Provenance: each value below was estimated by a machine-learned model emulating the named method, and none was calculated or measured. Some random noise has been added.

The segregation energy (final minus initial energy as the dopant leaves the semiconductor interior for the best interface site) obtained with surrogate DFT (r2SCAN) for interstitial Mo at the interface that Si(111) forms with NbCr2 (remark: an idealized interface) is -3.25 eV.
Checked the surrogate hybrid DFT (HSE06) binding energy (positive if they attract) (between neutral defects) for the Pt-Sb pair (Pt_{i}–Sb_{Hf}) in hafnon (HfO4Si) and got 2.33 eV.
For the HfNi2Si2/Si(111) heterointerface hosting the Al-on-Si substitution (remark: an idealized interface), the segregation energy per dopant atom at the surrogate DFT (r2SCAN) level of theory is about -1.44 eV.
What does surrogate DFT (r2SCAN) give for the relaxed work of separation of Cd(0001) on Al-ended aluminium diboride-structured AlB2(0001) with 7.4 atoms of S per square nanometre between them (remark: not checked against measurements)? 0.3 J/m^2.
The entry for the complex formed by substitutional As on the Si site and substitutional Pd on the Si site (AsSi–PdSi) in zinc-blende GeSi (alloy with ordered site occupancy) records the surrogate hybrid DFT (HSE06) complex binding energy for neutral defects (positive means attraction) as 1.5 eV.
